1. tetragonal As₂Cs₂MgYb (P4̄m2), point defect Al_Mg: ML-DD-RSH-CAM (remark: further charges may be stable) transition level ε(0/+) measured from the VBM 1.83 eV
2. tetragonal AgNb₃O₁₀Pb₂ (I4₁/amd), point defect Oᵢ: ML-r2SCAN with HSE06 band edges (remark: further charges may be stable) transition level ε(0/+) measured from the VBM 0.59 eV
3. orthorhombic BeO₃Pb₂ (Imm2), point defect Beᵢ: ML-r2SCAN with HSE06 band edges (remark: further charges may be stable) transition level ε(0/+) measured from the VBM 2.54 eV
4. tetragonal Ba₂OTe (P4/nmm), point defect Br_O: ML-r2SCAN+rVV10 with HSE06 band edges (remark: further charges may be stable) transition level ε(0/+) measured from the VBM 2.62 eV
5. orthorhombic OSr (Pbcm), point defect Srᵢ: ML-HSE06 (remark: further charges may be stable) transition level ε(0/+) measured from the VBM 4.65 eV
6. orthorhombic Ga₄O₇Sn (Pmn2₁), point defect Al_Sn: ML-DD-RSH-CAM (remark: further charges may be stable) transition level ε(0/+) measured from the VBM 3.88 eV
7. orthorhombic AlBCaSe₄ (Ccc2), point defect Al_B: ML-r2SCAN with HSE06 band edges (remark: further charges may be stable) transition level ε(0/+) measured from the VBM 0.27 eV
8. cubic B₃O₆Sb (Pa3̄), point defect B_Sb: ML-DD-RSH-CAM (remark: further charges may be stable) transition level ε(0/+) measured from the VBM 2.45 eV
9. orthorhombic BO₂SeY (Cmc2₁), point defect Cl_O: ML-HSE06 (remark: further charges may be stable) transition level ε(0/+) measured from the VBM 2.58 eV
10. rhombohedral CaO₆Pt₄Sr (R3), point defect La_Sr: ML-r2SCAN with HSE06 band edges (remark: further charges may be stable) transition level ε(0/+) measured from the VBM 2.10 eV
11. trigonal Ag₂AlInO₄ (P3̄m1), point defect Sr_Ag: ML-HSE06 (remark: further charges may be stable) transition level ε(0/+) measured from the VBM 2.01 eV
12. orthorhombic Al₂O₅Sr₂ (Ima2), point defect N_O: ML-r2SCAN with HSE06 band edges (remark: further charges may be stable) transition level ε(0/+) measured from the VBM 0.78 eV
13. tetragonal MgP₂Si (I4̄2d), point defect P_Mg: ML-HSE06 (remark: further charges may be stable) transition level ε(0/+) measured from the VBM 1.39 eV
14. tetragonal S₃Sr (P4̄2₁m), point defect As_S: ML-HSE06 (remark: further charges may be stable) transition level ε(0/+) measured from the VBM 0.55 eV
15. monoclinic C₁₅H₉ClO (P2₁), point defect C_Cl: ML-DD-RSH-CAM (remark: further charges may be stable) transition level ε(0/+) measured from the VBM 0.92 eV
16. Rb7Mg3H13 (P42/mnm), Sc on Mg's site: ML-HSE06 (remark: further charges may be stable) transition level ε(0/+) measured from the VBM 2.83 eV
17. monoclinic AgAsCo₂GeLaS₇ (Cm), point defect Sᵢ: ML-HSE06 (remark: further charges may be stable) transition level ε(0/+) measured from the VBM 0.48 eV
18. orthorhombic AgNa₃S₂ (Ibam), point defect V_S: ML-r2SCAN with HSE06 band edges (remark: further charges may be stable) transition level ε(0/+) measured from the VBM 0.98 eV
19. tetragonal As₅Co₅Ta₄ (I4̄), point defect Te_As: ML-r2SCAN with HSE06 band edges (remark: further charges may be stable) transition level ε(0/+) measured from the VBM 1.86 eV
20. hexagonal BaCuP (P6̄m2), point defect Se_P: ML-HSE06 (remark: further charges may be stable) transition level ε(0/+) measured from the VBM 0.45 eV
21. orthorhombic InO₄Sb (Pnma), point defect Sn_In: ML-HSE06 (remark: further charges may be stable) transition level ε(0/+) measured from the VBM 2.90 eV
22. Ga2AlN3 (Imm2), C on N's site: ML-HSE06 (remark: further charges may be stable) transition level ε(0/+) measured from the VBM 0.37 eV
23. Mg2Sn2As3N (C2), Mg vacancy: ML-HSE06 (remark: further charges may be stable) transition level ε(0/+) measured from the VBM 0.55 eV
24. triclinic C₈H₁₅N₅O₈ (P1̄), point defect V_O: ML-HSE06 (remark: further charges may be stable) transition level ε(0/+) measured from the VBM 0.83 eV
25. monoclinic CaLaMnO₆Ta (Pc), point defect F_O: ML-HSE06 (remark: further charges may be stable) transition level ε(0/+) measured from the VBM 3.65 eV
26. monoclinic Mo₃O₁₆SbSn₃V (Pm), point defect N_O: ML-DD-RSH-CAM (remark: further charges may be stable) transition level ε(0/+) measured from the VBM 0.93 eV
27. orthorhombic CsNpO₆Ta (Imma), point defect V_O: ML-HSE06 (remark: further charges may be stable) transition level ε(0/+) measured from the VBM 3.11 eV
28. cubic O₁₂Sr₃Te₂Zn₃ (Ia3̄d), point defect N_O: ML-DD-RSH-CAM (remark: further charges may be stable) transition level ε(0/+) measured from the VBM 2.53 eV
29. orthorhombic Ca₂S₃Zn (Pnma), point defect Zn_S: ML-DD-RSH-CAM (remark: further charges may be stable) transition level ε(0/+) measured from the VBM 2.51 eV
30. Ca3HfZr2N6 (C2/m), La on Ca's site: ML-HSE06 (remark: further charges may be stable) transition level ε(0/+) measured from the VBM 1.35 eV
31. monoclinic As₂CaO₂S₂ (C2/c), point defect Asᵢ: ML-r2SCAN with HSE06 band edges (remark: further charges may be stable) transition level ε(0/+) measured from the VBM 1.40 eV
32. cubic AlP (F4̄3m), point defect O_P: ML-r2SCAN with HSE06 band edges (remark: further charges may be stable) transition level ε(0/+) measured from the VBM 1.43 eV